1. Ba2SmSbO6 (R-3), Sm on Ba's site, in the growth that favours it most: ML-r2SCAN with HSE06 band edges (remark: further charges may be stable) defect formation enthalpy with the Fermi energy at midgap 1.29 eV